Neural-network predictions for real and hypothetical materials (not first-principles results)

ordered K<sub>0.5</sub>Rb<sub>0.5</sub>Ba<sub>1.5</sub>Sr<sub>1.5</sub>ZnF<sub>9</sub> (space group #2) was studied in ML-hybrid DFT (HSE06), where its electronic dielectric constant equals 2.16. Th on the Pr site in As<sub>2</sub>ClO<sub>10</sub>Pr<sub>5</sub> (space group #12) was studied in ML-r2SCAN with HSE06 band edges (remark: further charges may be stable; 4f levels left out), where its charge-state transition level (1−/0) referenced to the VBM equals 3.63 eV. The (201) surface of Pu2Pd2In (space group P4/mbm) was studied in ML-RPBE, where its RPBE-calculated adsorption energy E<sub>ads</sub> for OOH equals 2.22 eV. Within an ML model of a learned potential, a-Se<sub>54</sub>As<sub>28</sub>Te<sub>12</sub>Si<sub>6</sub> is found to have a mass density (ρ) of 4.24 g/cc. Ra2EuThGa4Au6 (space group P6/mmm) was studied in ML-DFT (r2SCAN), where its resistivity ρ at 300 K equals 56 micro-ohm cm. Within ML-DFT (r2SCAN), crystalline Ta<sub>3</sub>AlN<sub>4</sub> on HfSiO<sub>4</sub> (remark: a learned potential made the glass; this method failed a lab check) is found to have an effective work function (EWF) of 4.32 eV. Within ML-DFT (r2SCAN), Fe<sub>40</sub>Y<sub>33</sub>Al<sub>27</sub> metallic glass (remark: a learned potential made the glass) is found to have a mass density (ρ) of 4.93 g/cc. AgMg(110) bonded to Al<sub>2</sub>O<sub>3</sub>(100) (β-gallia structure) was studied in ML-r2SCAN+rVV10 with HSE06 band edges, where its Schottky barrier height for electrons equals 1.91 eV. Within ML-DFT (r2SCAN), intermetallic Mg<sub>2</sub>ScAg<sub>3</sub> (space group #164) is found to have an E<sub>form</sub> of -0.22 eV per atom. Bi3InSe6 (space group R3m) was studied in ML-G0W0 with spin-orbit coupling, where its predicted bandgap equals 0.62 eV. Within ML-r2SCAN with HSE06's shift, a-Se<sub>73</sub>Ge<sub>19</sub>In<sub>8</sub> (remark: a learned potential made the glass; this method failed a lab check) is found to have a predicted Tauc gap energy E<sub>T</sub> of 1.63 eV. Within ML-r2SCAN+rVV10, AlBO<sub>3</sub> (space group #62) (temperature: 300) is found to have a direction-averaged phonon thermal conductivity of the isotopically pure crystal at 300 K from the Boltzmann transport equation with r2SCAN of 30.5 W/(m·K). a-Ge<sub>30</sub>Sb<sub>10</sub>Te<sub>60</sub> was studied in ML-r2SCAN+rVV10 (remark: a learned potential made the glass), where its mass density (ρ) equals 5.60 g/cc. CdTe(001) with a Ru<sub>2</sub>Si overlayer was studied in ML-DFT (r2SCAN), where its γ<sub>int</sub> equals 1.30 J m-2. Within ML-DFT (r2SCAN), intermetallic ZrTa<sub>2</sub>W<sub>3</sub>Re<sub>4</sub> (space group #25) is found to have a G of 139 GPa. P3121 Te(10-10) on F-43m TiPtGe(110) was studied in ML-r2SCAN+rVV10 with HSE06 band edges, where its valence-band offset (film minus the substrate) equals 0.27 eV. Ga3AsPO (space group Cmcm) was studied in ML-r2SCAN+rVV10, where its predicted bandgap equals 0.00 eV. Be<sub>2</sub>CLa<sub>2</sub>Si (space group #11) was studied in ML-DFT (r2SCAN), where its plasma energy equals 2.67 eV. 6H-SiC(000-1) with a MoB overlayer was studied in ML-DFT (r2SCAN), where its γ<sub>int</sub> equals 2.41 J m-2. Within ML-DFT (r2SCAN), intermetallic Mg<sub>17</sub>CoAl<sub>11</sub> (space group #164) is found to have a predicted bandgap of 0.00 eV. the β-Al<sub>0.75</sub>Ga<sub>1.25</sub>O<sub>3</sub>–β-Al<sub>1.25</sub>Ga<sub>0.75</sub>O<sub>3</sub> heterointerface on a (010) β-AlGaO<sub>3</sub> substrate was studied in an ML model of a dielectric-dependent hybrid + spin-orbit coupling (remark: this method failed a lab check), where its conduction-band offset (second layer minus the first layer) equals 0.55 eV. Within ML-r2SCAN+rVV10 with HSE06 band edges, a vacant Te site in ordered CdTe<sub>0.2</sub>Se<sub>0.6</sub>S<sub>0.2</sub> (space group #14) (at the defect's most favorable μ limit) (remark: further charges may be stable) is found to have a formation energy (E<sub>F</sub> = E<sub>g</sub>/2) of 1.18 eV. Within an ML model of a dielectric-dependent hybrid + spin-orbit coupling, the Ba<sub>0.5</sub>Sr<sub>0.5</sub>ZrO<sub>3</sub>–SrZr<sub>0.25</sub>Hf<sub>0.75</sub>O<sub>3</sub> heterointerface on a (001) KTa<sub>0.75</sub>Nb<sub>0.25</sub>O<sub>3</sub> substrate (remark: this method failed a lab check) is found to have a conduction-band offset (second layer minus the first layer) of 0.65 eV. the PbHfO<sub>3</sub>–Ba<sub>0.5</sub>Sr<sub>0.5</sub>HfO<sub>3</sub> heterointerface on a (001) SrZr<sub>0.25</sub>Sn<sub>0.75</sub>O<sub>3</sub> substrate was studied in an ML model of a dielectric-dependent hybrid + spin-orbit coupling (remark: this method failed a lab check), where its conduction-band offset (second layer minus the first layer) equals 1.41 eV. the Pt(111)–ML ZrS<sub>3</sub> interface was studied in ML-r2SCAN+rVV10, where its unrelaxed separation energy per unit area equals 1.41 J m-2. Within ML-r2SCAN+rVV10, C8H10CuN6In2 (space group P-1) is found to have a m<sub>h</sub> of 12.6 m_e. The (012) surface of K3AlSe3 (space group P21/m) was studied in ML-r2SCAN+rVV10, where its surface energy γ equals 0.29 J m-2. Ag hopping between interstitial positions in stannite Ag<sub>2</sub>CoS<sub>4</sub>Sn (ion charge: 1, path: the easiest) was studied in ML-r2SCAN on a learned potential's paths, where its migration energy equals 0.11 eV. a-ZrO<sub>2</sub>–HfO<sub>2</sub>–Nb<sub>2</sub>O<sub>5</sub> (49.1 mol% ZrO<sub>2</sub>, 36.6 mol% HfO<sub>2</sub>, 14.3 mol% Nb<sub>2</sub>O<sub>5</sub>) was studied in ML-r2SCAN+rVV10 (remark: a learned potential made the glass), where its mass density (ρ) equals 6.49 g/cc. Within ML-DFT (r2SCAN), calcium iron silver oxide (Ca<sub>13</sub>Fe<sub>2</sub>AgO<sub>24</sub>) (space group #1) is found to have a static dielectric constant of 15.3. KBaSnTaO6 (space group P4/nmm) was studied in ML-DFT (r2SCAN), where its G equals 113 GPa. Within ML-r2SCAN with HSE06 band edges, CdTe(001) with a V<sub>3</sub>Sn overlayer (remark: this method failed a lab check) is found to have a Schottky barrier height for electrons of 0.49 eV.